formula, symmetry, case, method, surface energy [J/m2]
Sr2Au2Bi(021) surface, Cmmm, -, ML-r²SCAN+rVV10, 0.76
MgAlSnBiO5(211) surface, Imma, -, ML-r²SCAN+U, 0.66
Sr2CaAm6Ti6O21(001) surface, P1, -, ML-r2SCAN meta-GGA, 1.13
UBeC2(110) surface, Pnma, -, ML-r2SCAN meta-GGA, 1.79
Ge2Sb2Te5, Cm, (001) surface, ML-r2SCAN meta-GGA, 0.10
CaMn3Pt4I16(111) surface, P-1, -, ML-r2SCAN meta-GGA, 0.11
Ti5CBi3, P63/mcm, (21-32) surface, ML-r2SCAN meta-GGA, 0.84
Tl6Sb5ReOCl2I32(001) surface, P1, -, ML-r²SCAN+rVV10, 0.14
Fe3SnSi(0001) surface, R-3m, -, ML-r2SCAN meta-GGA, 1.06
CuAl5Se8(10-1) surface, C2, -, ML-r2SCAN meta-GGA, 0.49
Ga2AlAsTe3, Pc, (010) surface, ML-r²SCAN+rVV10, 0.50
Ge3Te4, R-3m, (0001) surface, ML-DFT (PBEsol), 0.14
TiTeF8, I-4, (211) surface, ML-r2SCAN meta-GGA, 0.14
Mg3MnAs(021) surface, Cmcm, -, ML-DFT (PBEsol), 0.86
Zn(As3)2(20-1) surface, C2, -, ML-r2SCAN meta-GGA, 0.39
V2Ni3Pt(010) surface, Pmm2, -, ML-r2SCAN meta-GGA, 2.58
KSc6Zr2N9(0001) surface, P-3m1, -, ML-r2SCAN meta-GGA, 0.90
CuMg2O3(010) surface, Imm2, -, ML-r2SCAN meta-GGA, 1.00
CuMg2(PO4)2(-111) surface, P-1, -, ML-r2SCAN meta-GGA, 0.68
Pu3BN(2-1-13) surface, R-3, -, ML-r2SCAN meta-GGA, 1.18
HfTi4N6, Cmcm, (023) surface, ML-r2SCAN meta-GGA, 1.87
W4MnSi2(103) surface, I4/mcm, -, ML-r2SCAN meta-GGA, 2.73
Mg7Ag6(10-17) surface, R-3m, -, ML-r2SCAN meta-GGA, 0.93
ZrHgCd, Pnma, (103) surface, ML-r2SCAN meta-GGA, 1.03
Al6Co7(10-11) surface, R-3m, -, ML-r2SCAN meta-GGA, 2.05
RuRh16Pt7(20-3) surface, Cm, -, ML-r2SCAN meta-GGA, 2.44
BaCdO2(10-11) surface, P3121, -, ML-DFT (PBEsol), 0.74
Ag16Se7RuO24(010) surface, P1, -, ML-r2SCAN meta-GGA, 0.35
TiNb3O6(010) surface, Cmm2, -, ML-r2SCAN meta-GGA, 1.14
RbCa2Y2AsS4(201) surface, C2/m, -, ML-r²SCAN+rVV10, 0.68
Fe2Ga(NH2)F4(120) surface, P21, -, ML-r2SCAN meta-GGA, 0.49
Sr2BaY2Fe2Nb2As2N6S, I4/mmm, (001) surface, ML-r2SCAN meta-GGA, 0.49